Estimated by a model fitted to DFT

{"formula": "I4/mmm NbGa3(101)/R-3m RbYS2(0001)", "xc": "estimated r2SCAN+rVV10", "remark": "this method failed a lab check: work of separation", "work of interfacial separation [J m-2]": 0.32}
{"formula": "I4/mcm Ta5Si3(101)/Pm-3m PrMg(111)", "xc": "estimated r2SCAN+rVV10", "work of interfacial separation [J m-2]": 2.92}
{"formula": "P4/nmm CuMnAs(001)/Pm-3m TmTl(111)", "xc": "estimated r2SCAN+rVV10", "work of interfacial separation [J m-2]": 2.5}
{"formula": "interface between Tl(0001) and ZrN(001)", "xc": "estimated r2SCAN+rVV10", "remark": "this method has passed no lab check, and failed one on pairs that react", "work of separation (WoS) [J m-2]": 1.17}
{"formula": "Pm-3m Ti3AlN(110)/P4/mmm FePt(100)", "xc": "estimated r2SCAN+rVV10", "work of interfacial separation [J m-2]": 5.26}
{"formula": "interface between Pb(111) and AlF3(10−10)", "xc": "estimated r2SCAN+rVV10", "remark": "this method failed a lab check: a work of adhesion's change between two substrates", "work of separation (WoS) [J m-2]": 0.22}
{"formula": "P2_1/m TaS3(10-1)/I4_1/a CaMoO4(112)", "xc": "estimated r2SCAN+rVV10", "remark": "this method failed a lab check: work of separation", "work of interfacial separation [J m-2]": 0.34}
{"formula": "P42/mnm TaO2(101) on P21/c MoO2(010)", "xc": "estimated r2SCAN+rVV10", "work of interfacial separation [J m-2]": 2.28}
{"formula": "Pm-3m HoMg(100) on P63/mmc Be(0001)", "xc": "estimated r2SCAN+rVV10", "work of interfacial separation [J m-2]": 2.65}
{"formula": "Pbam Pb3O4(110)/C2/m Zn2V2O7(021)", "xc": "estimated r2SCAN+rVV10", "work of interfacial separation [J m-2]": 0.38}
{"formula": "I4/mmm MoSi2(110)/R-3m Bi2Te2Se(0001)", "xc": "estimated r2SCAN+rVV10", "remark": "this method failed a lab check: work of separation", "work of interfacial separation [J m-2]": 1.37}
{"formula": "interface between Cr(110) and YTaO4(−111)", "xc": "estimated r2SCAN+rVV10", "remark": "this method failed a lab check: a work of adhesion's change between two substrates", "work of separation (WoS) [J m-2]": 1.69}